Predictions of a model fitted to DFT

1. Cs2Sr2CeNd2O8 (P2/m): ML-HSE (remark: 4f levels left out) estimated electronic band gap 3.97 eV